A fitted model's guesses for real and hypothetical materials (not simulated directly):

Task: estimate the ML-HSE06 result for Mg_{Al} in monoclinic Al1 In1 Te3 [Cc] (remark: further charges may be stable).
Answer: (1-/0) acceptor level above the valence band 0.1 eV